Estimates, from a fitted model

# ML-estimated zero-frequency dielectric constant; ML-estimated forbidden gap [eV]; ML-estimated formation enthalpy [eV/atom]; ML-estimated Young's modulus [GPa]; ML-estimated volume per atom [Å³/atom]
Ba₁.₈Sr₀.₂NbInLa₀.₀₃₆O₆.₀₅ 30.5, 3.64, -3.0, 202, 14.30
Li₂MgIrO₄ 14.4, 0.51, -2.0, 157, 9.17
Sc₂FeTe₄ 23.3, 0.49, -1.0, 61, 27.0
GdTiAsO₆ 19.0, 3.70, -2.8, 173, 12.08
ordered Sr₀.₅Ca₀.₅SnO₃ 15.8, 4.29, -2.6, 207, 12.82
Rb₃Dy₃Ti₂Pd₃O₁₃ 15.9, 1.68, -2.6, 142, 14.15
La₀.₀₃Cr₀.₉₇Ag₃.₁₂O₄ 10.7, 1.38, -0.9, 39.5, 14.31
barium yttrium oxide (BaY₂O₄) 18.0, 5.22, -3.7, 158, 15.62
GdNi₃(OH)₆Cl₃ 7.2, 3.71, -1.5, 68, 11.63
ErCo₂F₉ 6.2, 3.09, -2.9, 58, 13.72
La₃Fe₅O₁₂ 20.6, 2.02, -2.6, 155, 12.91
Mn₆Ag₃SbTe₂₁S₄ 30.7, 0.52, -0.27, 41.4, 27.3
hexagonal SrSn(GeO₃)₃ (P6̄c2) 8.5, 4.66, -2.2, 113, 14.29
Sr₂CrAs₂O₁₀ 9.0, 2.68, -2.2, 79, 14.05
PrEuIn₂O₆ 19.1, 2.88, -2.8, 173, 13.56
Mg₂Cd(ClO)₂ 8.9, 4.50, -2.3, 90, 15.46
Li₂Nd₂Sn₃O₁₀ 16.9, 4.27, -2.6, 180, 12.31
MnRu2O4 12.8, 1.16, -1.4, 136, 11.23
Pr(GaO₂)₃ 13.8, 4.34, -2.6, 167, 12.21
PbZr0.29Ti0.71O3 200, 3.78, -2.6, 108, 13.28
GaZn₄.₄Sn₀.₆O₇ 9.6, 3.05, -1.9, 141, 11.71
Ba₃Ce₃Pd₂Se₂O₁₅ 12.6, 2.30, -2.5, 89, 15.77
orthorhombic K₂CuCl₃.₉₅Br₀.₀₅ (Pnma) 5.6, 1.95, -1.7, 19.8, 27.1
Rb2Ba4Te3S2O17 9.3, 4.25, -2.2, 46.3, 17.90
Na₂Y₄Ti₄Si₂O₁₉ 29.1, 3.66, -3.4, 172, 12.00
AgAl₀.₀₄Ga₀.₉₆O₂ 10.8, 2.58, -1.5, 130, 12.21
Sr₃GdSb₃O₁₂ 15.3, 4.32, -2.6, 183, 13.61
Al₃Ca₄ErO₁₀ 11.8, 6.41, -3.5, 154, 12.98
Ba₅NbI₃O₁₅ 14.0, 3.46, -2.2, 68, 17.21
Ca₃AlHO₄ 12.2, 5.88, -3.0, 154, 12.38
CoTeWO₆ 14.3, 3.10, -1.6, 90, 12.95
Te7O12Y 16.3, 3.57, -1.4, 73, 15.78